Estimates, from a fitted model

For each compound: ML-estimated band gap [eV]; ML-estimated θ_D [kelvin]; ML-estimated shear modulus [gigapascals]
BaZr0.7Fe0.3O3: 2.56 480 85
Nb0.13Mo0.87O2: 0.91 570 90
Pnma Sb2Se0.5S2.5: 1.50 210 16.3
Sc0.75Al0.25NbPb2O6: 3.50 340 51
F-43m Ga0.67In0.33P: 2.14 380 45.4
CsPbI0.32Br2.68: 2.29 120 7.4
P63/mmc As0.8B0.2: 0.85 290 32.8
Au1.8Se0.6Te0.4: 0.95 110 12.0
Rb2SnI0.73Br5.27: 2.19 120 6.2
InAgSn3Se8: 1.16 170 15.9
Ba2.25Cd6.75Ge2Hf3Se19: 1.89 190 18.5
Ge0.1Pb0.9Se0.65S0.35: 0.34 170 24.6
K6BaSe4: 2.60 190 10.4
Cmce As0.74P0.26: 0.09 220 21.1
GaP0.09Sb0.91: 0.74 280 35.0
Rb1.8Tl0.2ReCl6: 2.02 150 7.8
Al0.43Ga0.57N: 4.36 720 122
Ag2MnGeSe4: 1.53 180 14.7
ErAl0.6B0.4O3: 6.91 530 94
Mn2V2S7: 1.04 300 27.8
CrInTe1.5Se1.5: 0.49 190 18.3
Nd2Te2W2S13: 1.56 210 16.9
Ge0.2Sn0.8S: 1.28 220 19.6
CsNb(NO4)2: 3.70 240 12.7